| Crystal | Method | Remark | Modulus of elasticity in tension [GPa] |
|---|---|---|---|
| amorphous Y79Ti7Ta7B7 oxide | ML-r²SCAN+rVV10 | a learned potential made the glass | 112 |
| amorphous Hf33La29Lu20Si18 oxide | ML-r²SCAN+rVV10 | a learned potential made the glass | 102 |